Hf₄BN₃ [Cmcm, No. 63] was studied in ML-r2SCAN meta-GGA, where its energy of formation equals -1.66 eV per atom.
Within ML-r2SCAN meta-GGA, In₃Ir [P3̄, No. 147] is found to have an energy of formation of -0.22 eV per atom.